# Approximate values from a learned model for materials that may not exist

Crystal; Symmetry; Method; Birefringence at 589 nm
OsBr₂Cl₆; P2₁/c, monoclinic; ML-r2SCAN+rVV10 shifted to the HSE06 gap; 0.97
AgScTe₂; Pmn2₁, orthorhombic; ML-r2SCAN+rVV10 shifted to the HSE06 gap; 0.47
C18H14Te; C2/c; ML-r2SCAN shifted to the HSE06 gap; 0.40
Ho(OH)₂Cl; P2₁/m, monoclinic; ML-r2SCAN+rVV10 shifted to the HSE06 gap; 0.058